ThBeNb3Os in #7 by ML-r²SCAN → volume-normalised absorption cross-section of a small spherical particle in water over 700–1350 nm 3.46 μm²/μm³
Sc3Rh4Mn in #123 by ML-r²SCAN → Im ε_inter at ħω = 0.75 eV 54
Ti2HfRe in #216 by ML-r²SCAN → spin-orbit-corrected formation energy per atom -0.18 eV/atom
Ni3Y7 in C2/m by ML-r²SCAN → Poisson's coefficient ν 0.321
ZnNi5 in #174 by ML-r²SCAN → C13 126 GPa
CaCo2O4 in #63 by ML-r²SCAN → average phonon frequency ⟨ω⟩ 404 cm-1
CaMgSn2P4 in #82 by ML-r²SCAN → hole polaron effective mass 0.56 m_e
ZnPtMoO6 in Imm2 by ML-r²SCAN → estimated slope of E_g versus the natural logarithm of volume 0.35 eV